Machine-learning estimates, not calculations

1. rutile GeO2 (space group P42/mnm), Se_O substitution paired with a Li_i interstitial: ML-predicted HSE06 energy lowering upon pairing, Se_O(+2) + Li_i(+1) → Se_O–Li_i(+3) -0.32 eV